Estimated by a model fitted to DFT

formula; functional; remark; result
cubic TiC(100) on top of hexagonal Mg(0001); surrogate r2SCAN+rVV10; -; work of separation per unit area 1.74 J/m^2
cubic ScAl3(110) on top of cubic LaPt2(110); surrogate r2SCAN+rVV10; -; work of separation per unit area 3.7 J/m^2
Pd(111)/Si-terminated Mo3Si(110) (A15 type) stack; surrogate r2SCAN+rVV10; this method has passed no lab check, and failed one on pairs that react; interface separation energy 4.47 J/m^2
Pm-3m MgAg(110) on F-43m TiNiSn(110); surrogate r2SCAN+rVV10; this method failed a lab check: work of separation; work of separation per unit area 2.45 J/m^2
tetragonal CuInSe2(103) on top of rhombohedral Ba3As2O8(01-15); surrogate r2SCAN+rVV10; -; work of separation per unit area 0.98 J/m^2
tetragonal Sn(100) on top of cubic YSe(100); surrogate r2SCAN+rVV10; -; work of separation per unit area 1.33 J/m^2
orthorhombic Ni3B(010) on top of palmierite-type Ba3V2O8(0001); surrogate r2SCAN+rVV10; this method failed a lab check: work of separation; work of separation per unit area 1.04 J/m^2
P63/mmc Ru(10-11) on P-3m1 Ag2F(10-10); surrogate r2SCAN+rVV10; -; work of separation per unit area 2.22 J/m^2
I4/mmm Gd2BiO2(103) on P6/mmm TiB2(0001); surrogate r2SCAN+rVV10; -; work of separation per unit area 3.07 J/m^2
orthorhombic SrSn(010) on top of trigonal TiTe2(0001); surrogate r2SCAN+rVV10; -; work of separation per unit area 0.97 J/m^2
Pb(111)/TiO2(001) (anatase structure) stack; surrogate r2SCAN+rVV10; this method failed a lab check: a work of adhesion's change between two substrates; interface separation energy 0.54 J/m^2
cubic YP(100) on top of tetragonal Hf3Si2(111); surrogate r2SCAN+rVV10; -; work of separation per unit area 1.78 J/m^2
TiO2(112) (I4_1/amd) on top of cubic Cu3VS4(100); surrogate r2SCAN+rVV10; -; work of separation per unit area 0.55 J/m^2
tetragonal CuMnAs(100) on top of hexagonal Ho(10-11); surrogate r2SCAN+rVV10; -; work of separation per unit area 2.81 J/m^2
Fm-3m Ir(110) on P6/mmm TaB2(0001); surrogate r2SCAN+rVV10; -; work of separation per unit area 6.56 J/m^2
orthorhombic Sr2Nb2O7(010) on top of cubic GaP(110); surrogate r2SCAN+rVV10; -; work of separation per unit area 0.93 J/m^2
tetragonal Sn(101) on top of orthorhombic Y3GaO6(110); surrogate r2SCAN+rVV10; this method failed a lab check: work of separation; work of separation per unit area 0.71 J/m^2
orthorhombic Ag2BaSnSe4(010) on top of tetragonal PtS(101); surrogate r2SCAN+rVV10; -; work of separation per unit area 0.86 J/m^2
cubic TiCoSb(100) on top of orthorhombic SrSnO3(010); surrogate r2SCAN+rVV10; -; work of separation per unit area 2.3 J/m^2
orthorhombic CoB(210) on top of tetragonal Pb2ZrTiO6(110) [perovskite (100)]; surrogate r2SCAN+rVV10; this method failed a lab check: work of separation; work of separation per unit area 1.45 J/m^2
Fd-3m YRh2(110) on F-43m GaN(110); surrogate r2SCAN+rVV10; this method failed a lab check: work of separation; work of separation per unit area 2.81 J/m^2
orthorhombic Sr2Nb2O7(010) on top of PbFCl-type LaSF(001); surrogate r2SCAN+rVV10; -; work of separation per unit area 0.45 J/m^2
WC-type MoP(10-10) on top of C15 YPt2(111); surrogate r2SCAN+rVV10; -; work of separation per unit area 3.13 J/m^2
bcc Nb(111) on top of bcc W(100); surrogate r2SCAN+rVV10; -; work of separation per unit area 5.98 J/m^2
trigonal Ni2In3(10-10) on top of orthorhombic CaBr2(100); surrogate r2SCAN+rVV10; this method failed a lab check: work of separation; work of separation per unit area 0.36 J/m^2
C15 NdPt2(111) on top of hexagonal LiO(0001); surrogate r2SCAN+rVV10; this method failed a lab check: work of separation; work of separation per unit area 4.17 J/m^2
cubic CuI(110) on top of rhombohedral RbPrSe2(0001); surrogate r2SCAN+rVV10; -; work of separation per unit area 0.3 J/m^2
hexagonal NbAu2(10-11) on top of orthorhombic CaTi2O4(001); surrogate r2SCAN+rVV10; -; work of separation per unit area 2.38 J/m^2
Pb(001)/Ti-terminated Ti3SiC2(0001) (312 MAX type) stack; surrogate r2SCAN+rVV10; this method has passed no lab check, and failed one on pairs that react; interface separation energy 2.49 J/m^2
CrB-type TaB(010) on top of tetragonal CuBSe2(101); surrogate r2SCAN+rVV10; this method failed a lab check: work of separation; work of separation per unit area 3.08 J/m^2
hexagonal Mg(0001) on top of hexagonal Ti(10-11); surrogate r2SCAN+rVV10; -; work of separation per unit area 2.52 J/m^2
cubic LaMg2(111) on top of trigonal Li2CeN2(0001); surrogate r2SCAN+rVV10; this method failed a lab check: work of separation; work of separation per unit area 0.85 J/m^2